Machine-learning estimates, not calculations

## molybdenum dioxide (010) [P21/c] covered by erbium(0001) [P63/mmc]
surrogate r²SCAN+rVV10 results
work of separation: 3.9 J/m²

## copper gallium diselenide (101) [I-42d] covered by divanadium carbide (010) [Pbcn]
surrogate r²SCAN+rVV10 results
remark: this method failed a lab check: work of separation
work of separation: 2.6 J/m²

## sodium(100) [Im-3m] covered by niobium nitride (10-10) [P-6m2]
surrogate r²SCAN+rVV10 results
work of separation: 1.3 J/m²

## hafnium(10-10) [P63/mmc] covered by copper(111) [Fm-3m]
surrogate r²SCAN+rVV10 results
work of separation: 3.7 J/m²

## Pm-3m Mg3NF3(100) on P63/mmc GaS(0001)
surrogate r²SCAN+rVV10 results
work of separation: 0.4 J/m²

## R-3c Ga2O3(01-12) on R-3c NdAlO3(11-20)
surrogate r²SCAN+rVV10 results
work of separation: 1.5 J/m²

## MgCu2(100) [Fd-3m] covered by molybdenum(100) [Im-3m]
surrogate r²SCAN+rVV10 results
work of separation: 3.6 J/m²

## strontium titanate (100) [Pm-3m] covered by indium sulfide (001) [I41/amd]
surrogate r²SCAN+rVV10 results
work of separation: 1 J/m²

## scandium nitride (100) [Fm-3m] covered by lutetium pyrosilicate (010) [C2/m]
surrogate r²SCAN+rVV10 results
work of separation: 1.5 J/m²

## Cmcm ZrSi(001) on R-3 MgTiO3(01-12)
surrogate r²SCAN+rVV10 results
remark: this method failed a lab check: work of separation
work of separation: 2 J/m²

## sodium bromide (100) [Fm-3m] covered by IrGe(011) [Pnma]
surrogate r²SCAN+rVV10 results
remark: this method failed a lab check: work of separation
work of separation: 0.4 J/m²

## platinum silicide (100) [Pnma] covered by HfMo2(100) [Fd-3m]
surrogate r²SCAN+rVV10 results
work of separation: 4.9 J/m²

## R-3m NiBr2(0001) on P-3m1 BaMg2Sb2(0001)
surrogate r²SCAN+rVV10 results
work of separation: 0.3 J/m²

## P6322 Ni3N(0001) on Fm-3m Ag(111)
surrogate r²SCAN+rVV10 results
work of separation: 3 J/m²

## trinickel diselenide (10-11) [R32] covered by LaPd3(111) [Pm-3m]
surrogate r²SCAN+rVV10 results
work of separation: 1.6 J/m²

## ruthenium disulfide (100) [Pa-3] covered by Sr2Ru3O10(10-1) [C2/m]
surrogate r²SCAN+rVV10 results
remark: this method failed a lab check: work of separation
work of separation: 1.6 J/m²

## potassium lanthanum sulfide (10-14) [R-3m] covered by Ti8C5(01-12) [R-3m]
surrogate r²SCAN+rVV10 results
remark: this method failed a lab check: work of separation
work of separation: 0.9 J/m²

## BaNb4O6(001) [P4/mmm] covered by terbium arsenide (100) [Fm-3m]
surrogate r²SCAN+rVV10 results
work of separation: 1.8 J/m²

## MgAu(100) [Pm-3m] covered by copper(100) [Fm-3m]
surrogate r²SCAN+rVV10 results
work of separation: 2.6 J/m²

## P42/mnm FeGa3(111) on P63/mmc BaAgP(0001)
surrogate r²SCAN+rVV10 results
work of separation: 1.3 J/m²

## lanthanum aluminate (110) [Pm-3m] covered by CuBSe2(101) [I-42d]
surrogate r²SCAN+rVV10 results
work of separation: 1 J/m²

## scandium(0001)–N-terminated tungsten carbide-structured tantalum nitride (0001) interface
surrogate r²SCAN+rVV10 results
remark: this method has passed no lab check, and failed one on pairs that react
work of separation: 7.3 J/m²

## cobalt(111) [Fm-3m] covered by discandium carbide (0001) [P-3m1]
surrogate r²SCAN+rVV10 results
work of separation: 3.6 J/m²

## titanium disilicide (001) [Fddd] covered by antimony(0001) [R-3m]
surrogate r²SCAN+rVV10 results
work of separation: 1 J/m²

## RuIn3(001) [P42/mnm] covered by cadmium uranate (010) [Cmmm]
surrogate r²SCAN+rVV10 results
work of separation: 0.9 J/m²

## YRh2(110) [Fd-3m] covered by molybdenum disilicide (101) [I4/mmm]
surrogate r²SCAN+rVV10 results
work of separation: 4.2 J/m²

## zinc selenide (110) [F-43m] covered by niobium arsenide (001) [I41md]
surrogate r²SCAN+rVV10 results
remark: this method failed a lab check: work of separation
work of separation: 1.9 J/m²

## barium stannate (100) [Pm-3m] covered by lanthanum copper oxyselenide (102) [P4/nmm]
surrogate r²SCAN+rVV10 results
work of separation: 1.6 J/m²

## Pnma Ni2Si(001) on Fm-3m Au(110)
surrogate r²SCAN+rVV10 results
work of separation: 2.9 J/m²

## silver(100) [Fm-3m] covered by magnesium(10-11) [P63/mmc]
surrogate r²SCAN+rVV10 results
work of separation: 2 J/m²

## divanadium carbide (110) [Pbcn] covered by HfW2(100) [Fd-3m]
surrogate r²SCAN+rVV10 results
work of separation: 5.5 J/m²

## lanthanum(001)–Ti-terminated Ti2SC(0001) interface
surrogate r²SCAN+rVV10 results
remark: this method has passed no lab check, and failed one on pairs that react
work of separation: 2.4 J/m²